Machine-learning estimates, not calculations

Task: estimate the ML-predicted r2SCAN+rVV10 result for Fm-3m Pt(100) on P63/mmc CaIn2P2(10-12) (remark: this method failed a lab check: work of separation).
Answer: work of separation per unit area 3.6 J m-2

Q: What does ML-predicted r2SCAN+rVV10 give for Co(0001) bonded to SrO(001) (rock salt type) (remark: this method failed a lab check: a work of adhesion's change between two substrates)?
A: The interface separation energy is 1.03 J m-2.

Task: estimate the ML-predicted r2SCAN+rVV10 result for Fm-3m Ca(111) on Cmcm LaRh(010).
Answer: work of separation per unit area 1.11 J m-2

Task: estimate the ML-predicted r2SCAN+rVV10 result for I4/mcm Hf2Si(211) on P63/mmc Ti2GaC(0001).
Answer: work of separation per unit area 4.12 J m-2